Estimates, from a fitted model

For each compound: ML-estimated index of refraction; ML-estimated high-frequency permittivity; ML-estimated thermal conductivity λ [W/m·K]; ML-estimated band gap energy [electron volts]; ML-estimated atomic volume [Å³/atom]
Na2Fe2P2O7 1.67 2.83 2.6 3.1 11.7
Na0.1Li0.9Cl 1.64 2.72 2.3 8.8 17.8
AlCrF6 1.49 2.19 5.3 4.7 11.5
SiHg2S4 2.57 6.4 0.72 2.5 23
Ag2PbI4 2.62 6.2 0.24 2.2 36
Ca3Fe2H12O12 (Ia-3d, cubic) 1.76 3.21 2.8 2.9 8.7
CsBNCl 1.59 2.49 1.2 5.6 25
(NH4)2PtF6 1.53 2.30 1.5 3.9 8.8
Cs3ZnI5 1.80 3.12 0.46 4.6 47
BeSiP2 2.97 8.5 65 2.0 16.5
LiNiCl3 1.78 3.13 1.9 3.5 19.6
MnI 2.43 5.6 1.7 3.1 29
Na2PdBr6 2.31 4.54 1.0 1.5 29
Ge0.98Sn0.02O2 1.84 3.42 28 4.6 11.3
Gd2TiO5 2.05 4.23 3.3 4.2 14.0
Ca3H12Bi2O12 1.80 3.38 1.2 3.8 10.4